Approximate values from a learned model (not first-principles results)

Q: What does ML-r2SCAN give for Mn6ZnBi2 (P-62m, No. 189)?
A: The E_coh (SOC) is 2.71 eV/atom.